Estimates from a network trained on simulations for known or invented materials.

compound  symmetry  functional  elastic stiffness C33 [GPa]
Tl₂VO₄  P3̄m1  ML-r2SCAN+U  62